Estimated by a model fitted to DFT

1. Pm-3m BaMoO3(110) on Pm-3m LaSn3(100): surrogate r2SCAN+rVV10 work per unit area to separate the interface into two free surfaces 1.2 J m-2
2. P-6m2 LiPd(10-10) on C2/m NbAs2(10-1): surrogate r2SCAN+rVV10 work per unit area to separate the interface into two free surfaces 2.4 J m-2
3. cubic ZnSe2(100) on top of cubic BaS(100): surrogate r2SCAN+rVV10 work per unit area to separate the interface into two free surfaces 0.5 J m-2
4. P63/mmc Ru(10-11) on Fm-3m La(110): surrogate r2SCAN+rVV10 work per unit area to separate the interface into two free surfaces 3.7 J m-2
5. tetragonal CuGaSe2(110) on top of NaCl-type NaI(110): surrogate r2SCAN+rVV10 work per unit area to separate the interface into two free surfaces 0.3 J m-2
6. Fm-3m ScSe(100) on Fm-3m TaN(100): surrogate r2SCAN+rVV10 work per unit area to separate the interface into two free surfaces 1.3 J m-2
7. P63/mmc PdTe(0001) on P42/mnm MoO2(001): surrogate r2SCAN+rVV10 work per unit area to separate the interface into two free surfaces 1.5 J m-2
8. orthorhombic Ru2Si(100) on top of orthorhombic Ba2ZnBi2(110): surrogate r2SCAN+rVV10 (remark: this method failed a lab check: work of separation) work per unit area to separate the interface into two free surfaces 1.8 J m-2
9. Fd-3m YPt2(111) on Pnnm NiSb2(101): surrogate r2SCAN+rVV10 work per unit area to separate the interface into two free surfaces 2.3 J m-2
10. tetragonal Sn(110) on top of cubic Li2S(110): surrogate r2SCAN+rVV10 (remark: this method failed a lab check: work of separation) work per unit area to separate the interface into two free surfaces 0.4 J m-2
11. body-centered cubic V(100) on top of tetragonal CuAu(001): surrogate r2SCAN+rVV10 work per unit area to separate the interface into two free surfaces 4.8 J m-2
12. hexagonal Na3Sb(0001) on top of rhombohedral MgPSe3(0001): surrogate r2SCAN+rVV10 work per unit area to separate the interface into two free surfaces 0.4 J m-2